formula	theory	remark	material density [g/cm3]
a-Na₃₀.₂Ga₂₁.₉O₄₇.₉	ML-r2SCAN+rVV10	a learned potential made the glass	3.8
amorphous Hf37Al36Fe27 oxide	ML-r2SCAN+rVV10	a learned potential made the glass	6.5
a-Zr₂₃.₁Al₇.₃Ti₄.₁O₆₅.₅	ML-r2SCAN+rVV10	a learned potential made the glass	4.9
amorphous TaCoAs alloy (atomic ratio Ta:Co:As = 60:25:15)	ML-r2SCAN meta-GGA	a learned potential made the glass	14.2
a-TiSiP (atomic ratio Ti:Si:P = 7:89:4)	ML-r2SCAN meta-GGA	a learned potential made the glass	3.6
a-Ta–W–O–N (20.6 at.% Ta, 10.6 at.% W, 39.2 at.% O and 29.6 at.% N)	ML-r2SCAN+rVV10	a learned potential made the glass	8.4
amorphous Sn41Ni33Sb26 oxide	ML-r2SCAN+rVV10	a learned potential made the glass	6.2
amorphous W85Zr10Ti5 oxide	ML-r2SCAN+rVV10	a learned potential made the glass	5.3
a-Ti₁₉.₁Zn₁₁.₂Nb₅.₈O₆₃.₉	ML-r2SCAN+rVV10	a learned potential made the glass	4.5
a-InTaSe (atomic ratio In:Ta:Se = 12:6:82)	ML-r2SCAN+rVV10	a learned potential made the glass	4.9
a-PS (atomic ratio P:S = 5:95)	ML-r2SCAN+rVV10	a learned potential made the glass	2.0
amorphous In7Te70Se23	ML-r2SCAN+rVV10	a learned potential made the glass	5.6
amorphous Sc39Sb23Te20S18	ML-r2SCAN+rVV10	a learned potential made the glass	4.8
amorphous Si47Sb9Te44	ML-r2SCAN+rVV10	a learned potential made the glass	4.3
amorphous Ti90Hf10 oxide	ML-r2SCAN+rVV10	a learned potential made the glass	4.6
amorphous Lu58Al28Bi14 oxide	ML-r2SCAN+rVV10	a learned potential made the glass	7.9
amorphous In8As7Zr6S79	ML-r2SCAN+rVV10	a learned potential made the glass	2.9
a-Al₂₆.₄Ti₈.₃Hf₃O₆₂.₃	ML-r2SCAN+rVV10	a learned potential made the glass	4.0
amorphous La60Fe40 oxynitride with 24% N	ML-r2SCAN+rVV10	a learned potential made the glass	6.0
a-Hf–Al–O–N (29.8 at.% Hf, 9.4 at.% Al, 34.6 at.% O and 26.1 at.% N)	ML-r2SCAN+rVV10	a learned potential made the glass	8.8
a-Ga₂₀.₃Ta₁₀P₄.₁O₆₅.₆	ML-r2SCAN+rVV10	a learned potential made the glass	5.5
a-Sr₂₄Hf₁₇.₄O₅₈.₇	ML-r2SCAN+rVV10	a learned potential made the glass	6.3
a-InGeTeSe (atomic ratio In:Ge:Te:Se = 17:27:31:25)	ML-r2SCAN+rVV10	a learned potential made the glass	5.4
a-GeTeSe (atomic ratio Ge:Te:Se = 4:87:9)	ML-r2SCAN+rVV10	a learned potential made the glass	5.6